At the ML-r2SCAN meta-GGA level, Zr₆ScTiPt₄N₄ (P6̄m2) shows an elastic shear modulus of 77 GPa.

According to ML-DFT (PBEsol), Zr₃Ga (P6₃/mmc) has an elastic shear modulus of 47.3 GPa.